monoclinic NbPt3Si [C2/m]
functional: ML-r²SCAN
ωp: 3.39 eV

triclinic C4Cr10FeV6Y2 [P-1]
functional: ML-r²SCAN
ωp: 1.45 eV

Zn28Cu35NiPd7 [P2/m]
functional: ML-r²SCAN
ωp: 6.22 eV

Ti5Zr3N8 [R-3m]
functional: ML-r²SCAN
intraband plasma energy at the r2SCAN level: 7.01 eV

tetragonal HfLaMn2Sc [I-4m2]
functional: ML-r²SCAN
ωp: 2.25 eV

cubic AlGeIr [F-43m]
functional: ML-r²SCAN
ωp: 7.58 eV

tetragonal C2GaMnNi [I-4m2]
functional: ML-r²SCAN
ωp: 3.67 eV

Ir2MnP [P4/mmm]
functional: ML-r²SCAN
ωp: 3.92 eV

tetragonal CuMoNb2 [P4/mmm]
functional: ML-r²SCAN
ωp: 5.12 eV

Sr8Bi5Se [I-4]
functional: ML-r2SCAN+rVV10
ωp: 1.49 eV

trigonal CeLi6N6U2 [P-3]
functional: ML-r²SCAN
ωp: 1.06 eV

monoclinic Bi2Cu6Mn [C2/m]
functional: ML-r²SCAN
ωp: 4.00 eV

Pt2Zn2Ta [P-3m1]
functional: ML-r²SCAN
ωp: 5.07 eV

orthorhombic Ca2Ir3RhSi4 [Imm2]
functional: ML-r²SCAN
ωp: 3.88 eV

Pd2HfSb [Pmmn]
functional: ML-r²SCAN
ωp: 3.49 eV

orthorhombic Ga2GeHfTiZn3 [Pmmm]
functional: ML-r²SCAN
ωp: 4.92 eV

trigonal CNi4PZn2 [P-3m1]
functional: ML-r²SCAN
ωp: 4.70 eV

trigonal Pd2RhV3 [P-3m1]
functional: ML-r²SCAN
ωp: 3.40 eV

monoclinic As3C3Ta4Zr2 [C2/c]
functional: ML-r²SCAN
ωp: 3.44 eV

Ba8Hf4Cu3Ir3Pt2 [R3m]
functional: ML-r²SCAN
ωp: 1.87 eV

Sc4In4Ge3Se [P63mc]
functional: ML-r²SCAN
ωp: 2.45 eV

orthorhombic Cu5Mg2Zn5 [Fdd2]
functional: ML-r²SCAN
ωp: 6.12 eV

Na2ZrSe2 [P-3m1]
functional: ML-r2SCAN+rVV10, from the Fermi surface
⟨ħω_p⟩: 2.84 eV

orthorhombic CaLaPtRh [Amm2]
functional: ML-r²SCAN
ωp: 1.70 eV